Machine-learning estimates, not calculations

ML-predicted HSE06 run on alpha-quartz silicon(IV) oxide in #154, pair made of Nb substituting for Si and As substituting for Si (remark: shallow levels aren't counted) finished: transition level above valence band (-1/-2) = 6.94 eV
estimated HSE06 run on monoclinic hafnium dioxide, pair made of Na substituting for Hf and Fe substituting for Hf (remark: shallow levels aren't counted) finished: transition level above valence band (-4/-5) = 4.2 eV
ML-predicted HSE06 run on HfZrO₄ (hafnium zirconate) in #7, pair made of a Be interstitial and N substituting for O, ordered alloy (remark: shallow levels aren't counted) finished: transition level above valence band (+5/+3) = 1.33 eV
surrogate HSE06 run on GaAs (gallium monoarsenide), pair made of Ta substituting for Ga and Ge substituting for Ga (remark: shallow levels aren't counted) finished: transition level above valence band (+2/+1) = 0.64 eV
estimated HSE06 run on A-lanthanum(III) oxide, pair made of a Ni interstitial and B substituting for La (remark: shallow levels aren't counted) finished: transition level above valence band (+3/+2) = 1.05 eV
ML-predicted HSE06 run on beta-gallia in #12, pair made of a Ga self-interstitial and Ge substituting for Ga (remark: shallow levels aren't counted) finished: transition level above valence band (+4/+2) = 3.11 eV
ML-predicted HSE06 run on bixbyite In2O3 in Ia-3, Li on In's site next to Zn on In's site (remark: shallow levels aren't counted) finished: transition level above valence band (0/-1) = 1.33 eV
ML-HSE06 run on 4H-carborundum, pair made of a C monovacancy and As substituting for C (remark: shallow levels aren't counted) finished: transition level above valence band (+2/+1) = 1.09 eV
ML-HSE06 run on anatase TiO2 in I41/amd, Ag on Ti's site next to Be on Ti's site (remark: shallow levels aren't counted) finished: transition level above valence band (+1/0) = 0.79 eV
ML-predicted HSE06 run on alpha-calcium difluoride, pair made of a Ca monovacancy and Ti substituting for Ca (remark: shallow levels aren't counted) finished: transition level above valence band (-1/-2) = 7.19 eV
ML-estimated HSE06 run on cassiterite (tin(IV) oxide), pair made of Zn substituting for Sn and Cl substituting for O (remark: shallow levels aren't counted) finished: transition level above valence band (0/-1) = 1.17 eV
ML-estimated HSE06 run on α-aluminium oxide, pair made of an O monovacancy and W substituting for Al (remark: shallow levels aren't counted) finished: transition level above valence band (0/-1) = 6.08 eV
ML-predicted HSE06 run on ceria (cerium(IV) oxide) in #225, pair made of Sr substituting for Ce and Sc substituting for Ce (remark: shallow levels aren't counted) finished: transition level above valence band (-1/-3) = 1.29 eV
estimated HSE06 run on alpha-quartz germanium oxide, pair made of Ti substituting for Ge and Br substituting for O (remark: shallow levels aren't counted) finished: transition level above valence band (+1/0) = 4.9 eV
ML-estimated HSE06 run on alpha-beryllium monoxide, pair made of a Co interstitial and Zn substituting for Be (remark: shallow levels aren't counted) finished: transition level above valence band (+3/+2) = 0.59 eV
ML-predicted HSE06 run on HfSiO₄ (hafnium(IV) silicate) in #141, pair made of Ta substituting for Si and C substituting for Si (remark: shallow levels aren't counted) finished: transition level above valence band (+1/-1) = 5.2 eV
surrogate HSE06 run on Si (elemental silicon), pair made of a vanadium interstitial and Se at a substitutional site (remark: shallow levels aren't counted) finished: transition level above valence band (+1/0) = 0.97 eV
estimated HSE06 run on β-trisilicon tetranitride, pair made of a C interstitial and a C interstitial (remark: shallow levels aren't counted) finished: transition level above valence band (+2/+1) = 1.05 eV
estimated HSE06 run on 2H-tungsten(IV) selenide in #194, pair made of Ti substituting for W and Nb substituting for W (remark: shallow levels aren't counted) finished: transition level above valence band (0/-1) = 0.13 eV
ML-predicted HSE06 run on hexagonal boron nitride, pair made of Cd substituting for B and a B antisite on the N site (remark: shallow levels aren't counted) finished: transition level above valence band (0/-1) = 3.2 eV
estimated HSE06 run on AlN (aluminium nitride), pair made of I substituting for N and Ca substituting for Al (remark: shallow levels aren't counted) finished: transition level above valence band (+1/-1) = 4.88 eV
estimated HSE06 run on rhombohedral lanthanum aluminum oxide, pair made of Ta substituting for Al and Ca substituting for La (remark: shallow levels aren't counted) finished: transition level above valence band (0/-1) = 5.01 eV
estimated HSE06 run on 2H-MoS2 in P63/mmc, C on S's site next to Te on S's site (remark: shallow levels aren't counted) finished: transition level above valence band (0/-1) = 0.74 eV
ML-HSE06 run on zircon (ZrSiO₄), pair made of Na substituting for Zr and Al substituting for Zr (remark: shallow levels aren't counted) finished: transition level above valence band (-2/-3) = 2.2 eV